# Neural-network predictions for real and hypothetical materials (not calculations)

Compound	Functional	Remark	Separation work [J m⁻²]
Sn(100) on TiAl-ended Ti3AlC(001) (antiperovskite structure)	ML-r²SCAN+rVV10	this method failed a lab check	2.04
Cd(0001)–C-terminated antiperovskite-structured Ti3AlC(001) interface	ML-r²SCAN+rVV10	this method failed a lab check	1.62
CoAl(110) on WSi2(110) (molybdenum disilicide structure)	ML-r²SCAN+rVV10	this method failed a lab check	4.06
Pt(001)–ζ-Fe2N-structured W2C(111) interface	ML-r²SCAN+rVV10	this method failed a lab check	4.58
Pb(111)–scheelite-structured CaWO4(001) interface	ML-r²SCAN+rVV10	this method failed a lab check	0.30
Ni(001) on MgO(110) (rock salt structure)	ML-r²SCAN+rVV10	this method failed a lab check	2.26
Fe(110) on Nb2C(01−11) (anti-CdI2 structure)	ML-r²SCAN+rVV10	this method failed a lab check	4.09
Al(111)–fluorite-structured PbF2(111) interface	ML-r²SCAN+rVV10	this method failed a lab check	0.68
Ni(001) on LaAlO3(11−20) (rhombohedral perovskite structure)	ML-r²SCAN+rVV10	this method failed a lab check	1.70
Ni(111) on TiC(110) (rock salt structure)	ML-r²SCAN+rVV10	this method failed a lab check	4.81
Os(0001) on LaOBr(001) (matlockite structure)	ML-r²SCAN+rVV10	this method failed a lab check	0.48
K(110)–rock salt-structured KCl(110) interface	ML-r²SCAN+rVV10	this method failed a lab check	0.19
Cu(001)–TiO2(110) (rutile type) interface	ML-r²SCAN+rVV10	this method failed a lab check	1.36
Cr(110) on Ni2Si(210) (Co2Si structure)	ML-r²SCAN+rVV10	this method failed a lab check	4.24
Pb(001)–rock salt-structured TiN(110) interface	ML-r²SCAN+rVV10	this method failed a lab check	1.54
Rh(111) on Pd2Si(10−11) (Fe2P structure)	ML-r²SCAN+rVV10	this method failed a lab check	3.50
Cu(111)–caesium chloride-structured RuSi(110) interface	ML-r²SCAN+rVV10	this method failed a lab check	3.32
Ca(111) on AlF3(11−20) (rhombohedral trifluoride structure)	ML-r²SCAN+rVV10	this method failed a lab check	1.21
CuPd(110) on SiO2(111) (α-cristobalite structure)	ML-r²SCAN+rVV10	this method failed a lab check	0.76
Ni(001)–ilmenite-structured MgTiO3(0001) interface	ML-r²SCAN+rVV10	this method failed a lab check	1.13
Ni(001) on Ta-ended Ta2B(001) (CuAl2 structure)	ML-r²SCAN+rVV10	this method failed a lab check	5.60
Rh(111)–Ga2O3(100) (β-gallia type) interface	ML-r²SCAN+rVV10	this method failed a lab check	1.04
CuZn(110) on Al-ended Nb2AlC(0001) (211 MAX structure)	ML-r²SCAN+rVV10	this method failed a lab check	3.03
Ga(010)–Ga-terminated 211 MAX-structured Ti2GaC(0001) interface	ML-r²SCAN+rVV10	this method failed a lab check	2.11